Machine-learning estimates, not calculations

ML-estimated r²SCAN+rVV10 gives F-43m AlP(111)A on P63/mmc InGaO3(10-10) a work of separation of 1.5 J/m².